Rough figures, taken from calculations and perturbed at random.

System: a H interstitial defect (H_{i}) in θ-alumina; functional: approximate r2SCAN meta-GGA; metastable acceptor ionization energy (0/-): about 2.4 eV.
Result for an Y–vacancy defect pair (Y_{La}–V_{O}) in hexagonal lanthanum oxide (P-3m1, trigonal), approximate HSE06 hybrid DFT level, metastable acceptor ionization energy (0/-): 4.83 eV.
For a system consisting of a Si–vacancy defect pair (Si_{Sc}–V_{Sc}) in cubic scandium oxide, the approximate r2SCAN meta-GGA metastable (3-/4-) CTL above the VBM is 4.91 eV.
For a system consisting of La on Hf's site next to Y on Zr's site in HfZrO4 (Pc, an ordered alloy), the approximate r2SCAN meta-GGA metastable acceptor ionization energy (0/-) is 0.30 eV.
